{"compound": "Al1 W3", "space_group": "#223", "system": "(100) face", "method": "ML-RPBE", "WF [eV]": 4.3}
{"compound": "monolayer Sb2Te3 on IrO2(110)", "method": "ML-r²SCAN+rVV10", "unrelaxed W_sep [J/m^2]": 1.4}
{"compound": "Ca2 Cu1 Ga3 Li2 Ni2", "space_group": "#71", "method": "ML-DFT-r2SCAN", "remark": "without LO-TO splitting", "highest-frequency Γ mode without LO–TO splitting [1/cm]": 374}
{"compound": "K2 Se5", "space_group": "#12", "system": "(401̄) face", "method": "ML-RPBE", "H adsorption energy (RPBE) [eV]": 0.6}
{"compound": "interface between LaRu₂ and α-Ga₂O₃(112̄0)", "method": "ML-r²SCAN with HSE06 band edges", "remark": "this method failed a lab check", "electron Schottky barrier [eV]": 0.5}
{"compound": "Al1 As3 Zn3", "space_group": "#129", "system": "(112) face", "method": "ML-r²SCAN+rVV10", "surface energy σ [J/m^2]": 0.6}
{"compound": "amorphous GaAsSe (atomic ratio Ga:As:Se = 15:18:67)", "method": "ML-r²SCAN+D3", "remark": "a learned potential made the glass", "energy of formation [eV/atom]": -0.2}
{"compound": "Al4 Au9 Co9 Y2", "space_group": "#87", "method": "ML-DFT-r2SCAN", "plasma energy [eV]": 3.0}
{"compound": "interface of In₀.₆₈₇₅Ga₀.₃₁₂₅As with Al₀.₇₅Ga₀.₂₅As, (001) orientation, at the in-plane lattice constant of AlAs", "method": "ML-HSE06 + SOC", "remark": "this method failed a lab check", "conduction band lineup (Al₀.₇₅Ga₀.₂₅As measured from In₀.₆₈₇₅Ga₀.₃₁₂₅As) [eV]": 0.8}
{"compound": "PbI₂(0001) [4H polytype] deposited on NbON(111) (P2₁/c)", "method": "ML-r²SCAN+rVV10", "remark": "this method failed a lab check", "work of separation [J/m^2]": 0.3}
{"compound": "Fe1 S2", "space_group": "#58", "system": "Au_Fe", "method": "an ML model of the study of a defect (r²SCAN, against HSE06's band edges)", "remark": "further charges may be stable", "formation energy of the defect with the Fermi level at mid-gap, under growth conditions that favour it [eV]": 2.8}
{"compound": "Hf", "space_group": "#194", "system": "single germanium impurity atom", "method": "ML-DFT-r2SCAN", "solution enthalpy referenced to the pure solute element [eV]": -0.6}
{"compound": "Al1 F4 Tl1", "space_group": "#9", "method": "ML-DFT-r2SCAN", "elastic shear modulus [GPa]": 29}
{"compound": "amorphous Ge–Al–Sc–O–N (28.4 at.% Ge, 5 at.% Al, 2.1 at.% Sc, 58.7 at.% O and 5.8 at.% N)", "method": "ML-DFT-HSE06", "remark": "a learned potential made the glass", "predicted band gap including tail states [eV]": 4.1}
{"compound": "RbTlCdTe3", "space_group": "Cc", "system": "Cd on Tl's site", "method": "ML-r²SCAN+rVV10 with HSE06 band edges", "remark": "further charges may be stable", "trap level Et − Ev (0/-) [eV]": 0.2}
{"compound": "AlWO4", "space_group": "P21/c", "method": "ML-DFT-r2SCAN", "directionally averaged lattice thermal conductivity κl at 300 K for a monoisotopic composition (Peierls–Boltzmann equation, r2SCAN) [W/m·K]": 17}
{"compound": "Y5Mg3", "space_group": "I4/m", "method": "ML-DFT-r2SCAN", "plasma energy [eV]": 2.0}
{"compound": "interface between CrP₂ and GaN(101̄0)", "method": "ML-DFT-r2SCAN", "interfacial energy γ [J/m^2]": 1.9}
{"compound": "LiInP", "space_group": "P-3m1", "system": "(0001) surface", "method": "ML-DFT-r2SCAN", "IP [eV]": 3.3}
{"compound": "interface between VPd₂ and 4H-SiC(0001̄)", "method": "ML-r²SCAN with HSE06 band edges", "remark": "this method failed a lab check", "electron Schottky barrier [eV]": 1.2}
{"compound": "Ge6 N11 Y3", "space_group": "#100", "system": "V_N×, N-rich", "method": "ML-DFT-r2SCAN", "defect formation energy [eV]": 2.0}
{"compound": "La3CuAs2Te2", "space_group": "Fdd2", "system": "In on Cu's site, in the growth that favours it most", "method": "ML-r²SCAN+rVV10 with HSE06 band edges", "remark": "further charges may be stable", "defect formation energy at mid-gap [eV]": 0.7}
{"compound": "Mn1 Pd2 Sn1", "space_group": "#225", "system": "(110) face", "method": "ML-DFT-r2SCAN", "surface energy σ [J/m^2]": 1.1}
{"compound": "Ca3 Li1 Ni8 O16", "space_group": "#1", "system": "(1̄11) face", "method": "ML-DFT-r2SCAN", "surface energy σ [J/m^2]": 1.2}